Estimates, from a fitted model

For each compound: ML-estimated bulk modulus [GPa]; ML-estimated Young's modulus [GPa]
Mo2N3 | 308 382
LiCrW2O8 | 123 169
Al2.01SiO3.4F2.6H0.43 | 121 204
Hf0.99Ti0.01N0.56 | 200 279
Cd0.8Ca0.2O | 138 139
YGeGaO5 | 136 168
Mg2BiBP2O10 (P21/m) | 94 129
V2SiO4 | 172 216